Surrogate-model predictions

At the ML-r2SCAN+rVV10 level, Pm-3m Ti3AlC(100) on Fm-3m CaTe(100) (remark: this method failed a lab check: work of separation) shows a work of separation of 0.97 J/m². At the ML-r2SCAN+rVV10 level, TaN (10-11) [P-62m] on Li₂Te (111) [Fm-3m] (remark: this method failed a lab check: work of separation) shows a work of separation of 0.91 J/m².